Machine-learning estimates, not calculations

estimated HSE06 run on scandium(III) oxide in Ia-3, No. 206, Fe_i migration, bixbyite, charge state +2 finished: migration barrier = 1.52 eV
ML-predicted r²SCAN run on hafnium dioxide in P21/c, No. 14, Mn_i migration, monoclinic, charge state 0 finished: migration barrier = 2.61 eV
ML-estimated r²SCAN run on GaAs in F-43m, C migration by the interstitial mechanism, zinc-blende, charge -2 finished: migration barrier = 0.97 eV
ML-predicted r²SCAN run on silicon carbide in F-43m, No. 216, P_i migration, 3C, charge state +1 finished: migration barrier = 1.89 eV
ML-predicted r²SCAN run on copper, Cd–vacancy pair moving on the Cu sublattice finished: migration barrier = 0.84 eV
ML-r²SCAN run on beryllia in P63mc, No. 186, S_i migration, wurtzite, charge state +2 finished: migration barrier = 1.85 eV
surrogate HSE06 run on lanthanum aluminum oxide in R-3c, No. 167, Be_i migration, rhombohedral, charge state +2 finished: migration barrier = 1.32 eV
estimated r²SCAN run on ordered Hf0.5Zr0.5O2 in Pc, No. 7, Mn_i migration, ordered ferroelectric, charge state +4 finished: migration barrier = 2.49 eV
estimated HSE06 run on germanium oxide in P42/mnm, No. 136, P_i migration, rutile, charge state -1 finished: migration barrier = 1.63 eV
surrogate HSE06 run on C in Fd-3m, Bi migration by the vacancy mechanism, diamond-cubic, on C's site, paired with a vacancy of C, charge +1 finished: migration barrier = 11.27 eV
estimated r²SCAN run on gallium(III) nitride, Ni–vacancy pair moving on the Ga sublattice, charge state -2 finished: migration barrier = 2.14 eV
ML-estimated HSE06 run on AlN in P63mc, Se migration by the vacancy mechanism, wurtzite, on N's site, paired with a vacancy of N, charge 0 finished: migration barrier = 5.12 eV